Machine-learning estimates for materials that may not exist:

ML-DFT-r2SCAN gives the Al(S) alloy at 700 K a ΔG<sub>seg</sub> at grain boundaries of -1.0 eV. ML-DFT-r2SCAN predicts that the Cu(Br) alloy at 750 K has a ΔG<sub>seg</sub> at grain boundaries of -1.1 eV. ML-DFT-r2SCAN predicts that the Co(Rh) alloy at 600 K has a ΔG<sub>seg</sub> at grain boundaries of -0.2 eV. ML-DFT-r2SCAN gives the Ru(Ni) alloy at 600 K a ΔG<sub>seg</sub> at grain boundaries of -0.4 eV. ML-DFT-r2SCAN gives the Ag(Sn) alloy at 450 K a ΔG<sub>seg</sub> at grain boundaries of -0.2 eV. ML-DFT-r2SCAN gives the Ru(Se) alloy at 800 K a ΔG<sub>seg</sub> at grain boundaries of -1.2 eV. ML-DFT-r2SCAN gives Tl in W at 500 K a ΔG<sub>seg</sub> at grain boundaries of -1.9 eV. ML-DFT-r2SCAN predicts that Sc-doped hcp-Co at 500 K has a ΔG<sub>seg</sub> at grain boundaries of -0.7 eV. ML-DFT-r2SCAN gives Na in Ru at 400 K a ΔG<sub>seg</sub> at grain boundaries of -1.0 eV. ML-DFT-r2SCAN gives the Ni(Mn) alloy at 900 K a ΔG<sub>seg</sub> at grain boundaries of -0.2 eV. ML-DFT-r2SCAN gives the Cu(Bi) alloy at 500 K a ΔG<sub>seg</sub> at grain boundaries of -1.0 eV. ML-DFT-r2SCAN predicts that the Ag(Cl) alloy at 600 K has a ΔG<sub>seg</sub> at grain boundaries of -0.5 eV.